The numbers that follow are not calculations or measurements: all are machine-learned estimates of what the specified method would give. Some random noise has been added.

The estimated r2SCAN relaxed work of adhesion for the Ru(0001)/MgGa₂O₄(001) (spinel structure) stack with a sheet density of 9.4e14 Cr atoms per cm² between the layers (remark: not checked against measurements) is 1.8 J m-2.
For substitutional Sb sitting between the ZrGe₂ film and the Ge(111) surface (remark: an idealized interface), the segregation energy (best interface site versus semiconductor bulk, negative values favour pile-up) expected from estimated r2SCAN is about -1.27 eV.
With the estimated HSE06 functional, the total binding energy (fully separated minus clustered, neutral charge states throughout) for a vacancy whose nearest neighbours include one Be and one Bi in diamond-cubic germanium works out to 2.8 eV.
Question: For an overlayer of TiN(001) on TiO₂(100) (rutile structure) with C at a coverage of 0.55 ML at the buried interface (remark: this method failed a lab check: a work of adhesion's change between two substrates), what is the work of separation (relaxed separated slabs minus the joined interface, per unit area, with the impurity on its preferred side) in estimated r2SCAN+rVV10? Answer: 0.4 J m-2.
For reference, the estimated r2SCAN film-substrate work of separation (including relaxation, with the impurity remaining on the surface where it is more stable) for Cu(111) deposited over F at 14.3 atoms per nm² on TaN-ended TaN(112̄1) (ε-TaN structure) (remark: not checked against measurements) is 0.5 J m-2.
Checked the estimated r2SCAN segregation energy (final minus initial energy as the dopant leaves the semiconductor interior for the best interface site) for a single Au interstitial placed at the Zr₃Si₂-on-Ge(110) interface (remark: an idealized interface) and got -1.7 eV.
We report the estimated r2SCAN dopant segregation energy (positive if the dopant prefers the semiconductor interior to every interface site) for an interface between HfRh₃ and Si(110) containing substitutional P (remark: an idealized interface) as about -2.4 eV.
